Properties predicted by machine learning for possibly hypothetical materials:

ML-DFT-r2SCAN gives SrCu2GaSi (Imm2) a shear modulus of 42.6 GPa.
ML-r2SCAN with HSE06 band edges gives the TiRe/SiGe(110) metal-semiconductor junction (remark: this method failed a lab check) an electron barrier of 0.55 eV.